Estimates, from a fitted model

# ML-estimated direct energy gap [electron-volts]; ML-estimated rigidity [gigapascals]; ML-estimated bandgap [electron-volts]; ML-estimated hardness [GPa]; ML-estimated Debye temperature [K]
O<sub>2</sub>P<sub>2</sub>Ti | 1.1, 46.4, 0.58, 7.4, 445
OSeSrZn | 3.3, 30.3, 3.07, 2.98, 286
potassium tin phosphide KSnP | 1.3, 18.5, 1.06, 2.53, 257
silver bismuth fluoride Ag<sub>2</sub>BiF<sub>5</sub> | 4.4, 13.3, 3.50, 1.13, 185
zinc manganese oxide Zn<sub>1.69</sub>Mn<sub>1.31</sub>O<sub>4</sub> | 2.5, 63, 1.76, 8.9, 476
K3Ce2Cl9 (Pnma) | 3.8, 10.7, 4.01, 0.87, 211
DyMgCl5 | 6.7, 12.1, 6.45, 1.09, 219
ISeY | 3.2, 13.8, 3.00, 1.50, 170
CuSrTe3Y | 1.5, 19.7, 1.38, 1.83, 190
SrDyAuS3 (Pnma) | 2.6, 28.7, 2.47, 2.27, 229
ordered Al<sub>0.4</sub>In<sub>0.5</sub>Ga<sub>0.1</sub>As | 1.5, 34.6, 1.37, 4.72, 293
palladium tetrachloride (PdCl<sub>4</sub>) | 2.1, 7.8, 1.42, 1.22, 166
Cu3S (Pm-3m) | 1.5, 33.4, 1.54, 1.66, 279
O<sub>4</sub>SnTe | 4.4, 28.1, 3.98, 4.48, 281
rubidium tin chloride RbSn<sub>2</sub>Cl<sub>5</sub> | 4.3, 9.0, 3.95, 0.453, 165
barium gold tin sulfide Ba<sub>2</sub>Au<sub>2</sub>SnS<sub>5</sub> | 2.5, 15.6, 2.35, 1.78, 175